Approximate values from a learned model for possibly hypothetical materials.

* PbTi₀.₅Sn₀.₅O₃/BiSc₀.₅Al₀.₅O₃ heterojunction, coherently strained to (001)-oriented SrSnO₃: an ML model of a dielectric-dependent hybrid+SOC (remark: this method failed a lab check) valence band offset Ev(first layer) − Ev(second layer) 0.22 eV
* NiRe₃In₃PaO₁₂ in P3̄m1: ML-r²SCAN+U free-carrier plasma frequency 1.44 eV
* a-Ge-Te-Se (37 at.% Te and 5 at.% Se, balance Ge): ML-r2SCAN (remark: a learned potential made the glass) low-frequency dielectric constant 29.0
* amorphous Si53Al47 oxynitride with 33% N: an ML model of a learned potential mass density 2.77 g/cc
* Fm-3m TaC(100) on P21/m NbSe3(10-1): ML-r²SCAN+rVV10 (remark: this method failed a lab check) separation work 0.80 J/m^2
* AgRbSe₄ in P2₁2₁2₁, Br dopant on a Se site: ML-r²SCAN+rVV10 with HSE06 band edges (remark: further charges may be stable) (+1/0) CTL above the VBM 0.63 eV
* Ag4GeO4 in P42/n, (110) surface, from the bulk band edges: ML-r2SCAN E_vac − E_VBM 5.03 eV
* R-3m B13C2(01-12) on Fm-3m CaS(100), fit 2: ML-r²SCAN+rVV10 with HSE06 band edges (remark: this method failed a lab check) φBn 0.90 eV
* amorphous silicon lanthanum hafnium oxide (Si₀.₅₅La₀.₂₇Hf₀.₁₈O₁.₈₆₅): ML-r²SCAN+rVV10 (remark: a learned potential made the glass) E_form -3.35 eV per atom
* Nb₁₀Si₆B in P3̄1m: ML-r2SCAN shear modulus of elasticity 131 GPa
* Rb₃YB₂O₆ in P3̄m1: ML-HSE06 predicted E_gap 4.44 eV
* a-S-As-Ga (23 at.% As and 19 at.% Ga, balance S): ML-r²SCAN+D3 (remark: a learned potential made the glass) E_form -0.33 eV per atom
* Co₂AgO₄ in C2/m: ML-r²SCAN+U formation energy per atom -0.86 eV per atom
* W(110)/delafossite-structured PdCoO₂(011̄1) interface: ML-r²SCAN+rVV10 (remark: this method failed a lab check) ideal work of separation (W_sep) 3.72 J/m^2
* BaBr₂(100) deposited on rhombohedral Al₂O₃(011̄2): ML-r²SCAN+rVV10 with HSE06 band edges valence band offset Ev(film) − Ev(substrate) 0.83 eV
* K₃HIr₂Rh₂Br₁₄ in C2: ML-r²SCAN+rVV10 effective hole mass 4.6 m₀
* Heusler MnRu₂Ge: ML-r2SCAN (remark: without LO-TO splitting) highest Γ-point phonon frequency 253 cm^-1
* Sb-doped Co at 700 K: ML-r2SCAN free energy of grain boundary segregation -0.67 eV
* Er2Pd3In in P-3m1, (10-10) surface: ML-r2SCAN work function Φ 3.74 eV
* TiMg₃₂As₇Se₇N₁₁ in P1: ML-r²SCAN+rVV10 formation energy per atom -1.04 eV per atom
* Sn₅InY₃Po₇S₂ in C2/m: ML-r²SCAN+rVV10 shear modulus of elasticity 22.7 GPa
* WCa₆Sr₄Ba₂Se₃O₂₄ in I4/m, Ba-on-Sr antisite, at the defect's most favorable μ limit: ML-r²SCAN with HSE06 band edges (remark: further charges may be stable) formation energy for EF in the middle of the band gap 0.20 eV
* Sn₂Ca₂As₃P in C2, Sb dopant on a Sn site: ML-r²SCAN+rVV10 with HSE06 band edges (remark: further charges may be stable) (+1/0) CTL above the VBM 1.09 eV
* Sr₅Ge₃/O-terminated diamond(100) contact: ML-r²SCAN with HSE06 band edges (remark: this method failed a lab check) φBn 3.62 eV
* Ni₄B₃/β-Ga₂O₃(010) contact: ML-r²SCAN with HSE06 band edges (remark: this method failed a lab check) φBn 0.59 eV
* Ge₃PSe₉ in P2₁: ML-r²SCAN+rVV10 average lattice thermal conductivity κL at 300 K without isotope scattering (Boltzmann transport equation, r2SCAN) 0.69 W/m·K
* Sn₂CaSrAs₄ in P1: ML-r²SCAN+rVV10 orientation-averaged linear expansion coefficient α(300 K) 12.1 ×10⁻⁶ K⁻¹
* Ga₃MnO₆ in Cmmm: ML-r²SCAN+U predicted E_gap 1.51 eV
* Ga₂Cu₂SeS₃ in C2: ML-r2SCAN incompressibility 82 GPa
* a-ITZO (Sn:Zn:In = 42:30:28): ML-r²SCAN+rVV10 (remark: a learned potential made the glass) Young's modulus 114 GPa
* KICl4 in I4/mcm: ML-r²SCAN+rVV10 me* 1.17 m₀
* a-B₂₂.₉Si₁₉.₅O₂₅.₉N₃₁.₇: ML-r²SCAN+rVV10 (remark: a learned potential made the glass) Young's modulus 112 GPa